Surrogate-model predictions

According to ML-predicted r2SCAN+rVV10, an orthorhombic PtGe (001)/cubic YAg (110) junction has an ideal work of separation (W_sep) of 2.6 J m⁻². According to ML-predicted r2SCAN+rVV10, a cubic TmAu (110)/rhombohedral Bi (0001) junction has an ideal work of separation (W_sep) of 1.35 J m⁻². At the ML-predicted r2SCAN+rVV10 level, a tetragonal Sn (101)/tetragonal Co2B (110) junction shows an ideal work of separation (W_sep) of 3.45 J m⁻². At the ML-predicted r2SCAN+rVV10 level, a cubic PtIn2 (110)/cubic Ir3Ge7 (110) junction shows an ideal work of separation (W_sep) of 2.25 J m⁻². According to ML-predicted r2SCAN+rVV10, a cubic MgCu2 (111)/rhombohedral Bi (0001) junction has an ideal work of separation (W_sep) of 1.14 J m⁻². According to ML-predicted r2SCAN+rVV10, Pm-3m SrTl(110) on Pm-3m K3AuO(110) (remark: this method failed a lab check: work of separation) has an ideal work of separation (W_sep) of 0.86 J m⁻². According to ML-predicted r2SCAN+rVV10, an orthorhombic BaAg2 (011)/orthorhombic Sr2In2O5 (100) junction (remark: this method failed a lab check: work of separation) has an ideal work of separation (W_sep) of 2.48 J m⁻². At the ML-predicted r2SCAN+rVV10 level, Fm-3m YB12(100) on P42/mnm RuO2(100) shows an ideal work of separation (W_sep) of 3.66 J m⁻². At the ML-predicted r2SCAN+rVV10 level, Pnma K2SO4(100) on R-3c InF3(01-12) shows an ideal work of separation (W_sep) of 0.55 J m⁻². At the ML-predicted r2SCAN+rVV10 level, a cubic Mo (100)/orthorhombic PtGe2 (110) junction shows an ideal work of separation (W_sep) of 3.65 J m⁻². At the ML-predicted r2SCAN+rVV10 level, a cubic Fe3Al (100)/cubic MgAl2O4 (100) junction (remark: this method failed a lab check: work of separation) shows an ideal work of separation (W_sep) of 2.58 J m⁻². At the ML-predicted r2SCAN+rVV10 level, a tetragonal FeNi (001)/hexagonal Tc (10-10) junction shows an ideal work of separation (W_sep) of 4.87 J m⁻². At the ML-predicted r2SCAN+rVV10 level, a rhombohedral GaF3 (0001)/rhombohedral MgPdF6 (0001) junction shows an ideal work of separation (W_sep) of 1.38 J m⁻². According to ML-predicted r2SCAN+rVV10, a cubic CuS2 (110)/rhombohedral RbLuO2 (0001) junction (remark: this method failed a lab check: work of separation) has an ideal work of separation (W_sep) of 0.66 J m⁻². At the ML-predicted r2SCAN+rVV10 level, a TiSi2 (010) [Cmcm]/hexagonal TaSi2 (10-11) junction shows an ideal work of separation (W_sep) of 3.56 J m⁻². At the ML-predicted r2SCAN+rVV10 level, a cubic Ir (110)/orthorhombic WP2 (010) junction shows an ideal work of separation (W_sep) of 3.71 J m⁻². At the ML-predicted r2SCAN+rVV10 level, Pm-3n Mo3Si(110) on Fm-3m YSe(100) shows an ideal work of separation (W_sep) of 2.64 J m⁻². At the ML-predicted r2SCAN+rVV10 level, P6/mmm BaAg5(11-21) on P63/mmc MoTe2(0001) (remark: this method failed a lab check: work of separation) shows an ideal work of separation (W_sep) of 0.71 J m⁻². At the ML-predicted r2SCAN+rVV10 level, P21 Te2O5(001) on P63mc BeO(0001)A shows an ideal work of separation (W_sep) of 1.83 J m⁻². At the ML-predicted r2SCAN+rVV10 level, a hexagonal VB2 (10-12)/rhombohedral RbSmO2 (0001) junction (remark: this method failed a lab check: work of separation) shows an ideal work of separation (W_sep) of 0.61 J m⁻². At the ML-predicted r2SCAN+rVV10 level, a cubic Sc3InN (110)/tetragonal TiGa3 (101) junction shows an ideal work of separation (W_sep) of 2.44 J m⁻². According to ML-predicted r2SCAN+rVV10, a cubic ScSe (100)/cubic LaS (100) junction has an ideal work of separation (W_sep) of 0.62 J m⁻². According to ML-predicted r2SCAN+rVV10, P63/mmc Ta2AlC(0001) on F-43m TbNiSb(100) (remark: this method failed a lab check: work of separation) has an ideal work of separation (W_sep) of 3.22 J m⁻². According to ML-predicted r2SCAN+rVV10, Zn(0001) on ZnTiO3(10−14) (ilmenite structure) (remark: this method failed a lab check: a work of adhesion's change between two substrates) has a separation work of 0.63 J m⁻². According to ML-predicted r2SCAN+rVV10, Fd-3m Bi2Ru2O7(111) on P-3m1 PdTe2(0001) has an ideal work of separation (W_sep) of 0.78 J m⁻². At the ML-predicted r2SCAN+rVV10 level, a cubic Bi4Si3O12 (100)/hexagonal CdSe (11-20) junction shows an ideal work of separation (W_sep) of 0.36 J m⁻². According to ML-predicted r2SCAN+rVV10, a cubic BaF2 (111)/tetragonal BaSe3 (100) junction has an ideal work of separation (W_sep) of 0.48 J m⁻². According to ML-predicted r2SCAN+rVV10, a cubic Si (111)/tetragonal BiOBr (001) junction has an ideal work of separation (W_sep) of 0.43 J m⁻². According to ML-predicted r2SCAN+rVV10, P4/mmm TiAlN2(001) [rock salt (100)] on Cmme Pb2OClF(010) (remark: this method failed a lab check: work of separation) has an ideal work of separation (W_sep) of 0.74 J m⁻². At the ML-predicted r2SCAN+rVV10 level, a trigonal CaMg2Bi2 (0001)/orthorhombic CaCl2 (100) junction shows an ideal work of separation (W_sep) of 0.39 J m⁻². At the ML-predicted r2SCAN+rVV10 level, a cubic ZrRu (110)/TaN (10-10) [P-62m] junction shows an ideal work of separation (W_sep) of 4.12 J m⁻². According to ML-predicted r2SCAN+rVV10, an orthorhombic Y3Ge5 (011)/cubic AuZn (100) junction has an ideal work of separation (W_sep) of 1.95 J m⁻².